crystal & space group & system & theory & remark & result \\
\hline
Mg3WN4 & P63mc & - & ML-G0W0 with spin-orbit coupling & - & estimated band gap 5.34 eV \\
Ta2Se/1L MoSSe (S side down) contact & - & - & ML-r2SCAN+rVV10 with HSE06 band edges & this method failed a lab check & electron barrier 0.12 eV \\
Sr3BaS4 & Pm-3m & - & ML-r2SCAN+rVV10 & - & mean electron mass 0.43 m_e \\
Ac4GeS3 & I4/mmm & (411) surface plane & ML-r2SCAN & - & surface energy 0.72 J/m2 \\
SrSnO3 & R-3 & (0001) surface & ML-r2SCAN+rVV10 & - & surface energy 0.84 J/m2 \\
FeCs4SbO6 & Amm2 & Sb self-interstitial, optimal growth conditions for forming the defect & ML-r2SCAN with HSE06 band edges & further charges may be stable & formation energy with Fermi level in mid gap 3.04 eV \\
Ca6SiGeSe2O8 & P-3m1 & - & ML-r2SCAN & - & estimated band gap 2.60 eV \\
YPbO2I & I4mm & - & ML-r2SCAN+rVV10 & - & shear modulus 27.6 GPa \\